SrMg5O6 [C2/m, #12] by ML-r2SCAN + spin-orbit coupling -> hole-band spin splitting 0.00 meV
C10H8CaCl4N2 [P21/c, #14] by ML-r2SCAN + spin-orbit coupling -> hole-band spin splitting 0.00 meV
Zn2HfO4 [Fd-3m, #227] by ML-r2SCAN + spin-orbit coupling -> hole-band spin splitting 0.00 meV
Sr2PrAl11O20 [Cm] by ML-r2SCAN + spin-orbit coupling -> hole-band spin splitting 0.08 meV
K2PbAsO4 [P21/c, #14] by ML-r2SCAN + spin-orbit coupling -> hole-band spin splitting 0.00 meV
Ca2HgSb2 [P21/c] by ML-r2SCAN + spin-orbit coupling -> hole-band spin splitting 0.00 meV
Pb2ZrSnO6 [Pm, #6] by ML-r2SCAN + spin-orbit coupling -> hole-band spin splitting 6.13 meV
germanium selenide [Pmmn, #59] by ML-r2SCAN + spin-orbit coupling -> hole-band spin splitting 0.00 meV
manganese orthostannate [Imma, #74] by ML-r2SCAN + spin-orbit coupling -> hole-band spin splitting 0.00 meV
KScIrCl8 [C2/m, #12] by ML-r2SCAN + spin-orbit coupling -> hole-band spin splitting 0.00 meV
Mg2In7SbSe22 [P63/m, #176] by ML-r2SCAN + spin-orbit coupling -> hole-band spin splitting 0.00 meV
zirconium nitride fluoride [P21/c, #14] by ML-r2SCAN + spin-orbit coupling -> hole-band spin splitting 0.00 meV
GeNb2O7 [C2/c, #15] by ML-r2SCAN + spin-orbit coupling -> hole-band spin splitting 0.00 meV
BaCaF4 [I41/amd] by ML-r2SCAN + spin-orbit coupling -> hole-band spin splitting 0.00 meV
C30H41RbO6Si [R3m, #160] by ML-r2SCAN + spin-orbit coupling -> hole-band spin splitting 0.01 meV
SrYAgS3 [Cmcm] by ML-r2SCAN + spin-orbit coupling -> hole-band spin splitting 0.00 meV
RaGeF6 [F-43m] by ML-r2SCAN + spin-orbit coupling -> hole-band spin splitting 0.06 meV
Mg6Cd3InCoO12 [P1, #1] by ML-r2SCAN + spin-orbit coupling -> hole-band spin splitting 0.14 meV
Ca2ZrTiSeO9 [P4mm] by ML-r2SCAN + spin-orbit coupling -> hole-band spin splitting 0.00 meV
Fr2Te [R-3m] by ML-r2SCAN + spin-orbit coupling -> hole-band spin splitting 0.00 meV
Cs2CdSe2 [Ibam, #72] by ML-r2SCAN + spin-orbit coupling -> hole-band spin splitting 0.00 meV
Th(PO4)Br [C2/m, #12] by ML-r2SCAN + spin-orbit coupling -> hole-band spin splitting 0.00 meV
C15H17AuBrP5 [P-1] by ML-r2SCAN + spin-orbit coupling -> hole-band spin splitting 0.00 meV
Cs3Ac2InSi2Se9 [Immm, #71] by ML-r2SCAN + spin-orbit coupling -> hole-band spin splitting 0.00 meV
La3AuS6 [P-1, #2] by ML-r2SCAN + spin-orbit coupling -> hole-band spin splitting 0.00 meV
C7H6BrN5Zn [P21/c, #14] by ML-r2SCAN + spin-orbit coupling -> hole-band spin splitting 0.00 meV
BaYAuTe2Se [Cmcm, #63] by ML-r2SCAN + spin-orbit coupling -> hole-band spin splitting 0.00 meV
RbTi3NbO9 [Pmn21, #31] by ML-r2SCAN + spin-orbit coupling -> hole-band spin splitting 0.17 meV
Li4InF7 [P-1, #2] by ML-r2SCAN + spin-orbit coupling -> hole-band spin splitting 0.00 meV
Li2AgCl3 [Pnma, #62] by ML-r2SCAN + spin-orbit coupling -> hole-band spin splitting 0.00 meV
Sr8P5Cl [C2/c, #15] by ML-r2SCAN + spin-orbit coupling -> hole-band spin splitting 0.00 meV
Sr2CaAsI3 [P3] by ML-r2SCAN + spin-orbit coupling -> hole-band spin splitting 0.00 meV